Approximate values from a learned model for possibly hypothetical materials.

Pt3Cu/amorphous Al2O3 gate stack by ML-r2SCAN (remark: a learned potential made the glass; this method failed a lab check) => effective work function 5.16 eV
AuSr/amorphous SiO2 gate stack by ML-r2SCAN (remark: a learned potential made the glass; this method failed a lab check) => effective work function 2.94 eV
Y3Au/amorphous HfSiO4 gate stack by ML-r2SCAN (remark: a learned potential made the glass; this method failed a lab check) => effective work function 3.70 eV
CdZn/amorphous HfO2 gate stack by ML-r2SCAN (remark: a learned potential made the glass; this method failed a lab check) => effective work function 3.77 eV
CrTa/amorphous HfO2 gate stack by ML-r2SCAN (remark: a learned potential made the glass; this method failed a lab check) => effective work function 3.79 eV
largely disordered NiTa/amorphous Al2O3 gate stack by ML-r2SCAN (remark: a learned potential made the glass; this method failed a lab check) => effective work function 4.00 eV
W3Pb/amorphous ZrO2 gate stack, interfacial oxygen 7 nm⁻² by ML-r2SCAN (remark: a learned potential made the glass; this method failed a lab check) => effective work function 4.61 eV
largely disordered Zr3Os on amorphous ZrO2 by ML-r2SCAN (remark: a learned potential made the glass; this method failed a lab check) => effective work function 3.61 eV
Pb3Mo/amorphous HfSiO4 gate stack, interfacial oxygen 7 nm⁻² by ML-r2SCAN (remark: a learned potential made the glass; this method failed a lab check) => effective work function 4.75 eV
OsTc/amorphous HfO2 gate stack by ML-r2SCAN (remark: a learned potential made the glass; this method failed a lab check) => effective work function 4.23 eV
Ca3Hf/amorphous ZrO2 gate stack by ML-r2SCAN (remark: a learned potential made the glass; this method failed a lab check) => effective work function 3.55 eV
MnNb/amorphous ZrO2 gate stack by ML-r2SCAN (remark: a learned potential made the glass; this method failed a lab check) => effective work function 3.94 eV
WPt/amorphous SiO2 gate stack by ML-r2SCAN (remark: a learned potential made the glass; this method failed a lab check) => effective work function 4.68 eV
CaTi/amorphous Al2O3 gate stack by ML-r2SCAN (remark: a learned potential made the glass; this method failed a lab check) => effective work function 3.27 eV
W3Co/amorphous ZrO2 gate stack, interfacial oxygen 2 nm⁻² by ML-r2SCAN (remark: a learned potential made the glass; this method failed a lab check) => effective work function 4.18 eV
crystalline Zr3W/amorphous SiO2 gate stack by ML-r2SCAN (remark: a learned potential made the glass; this method failed a lab check) => effective work function 3.59 eV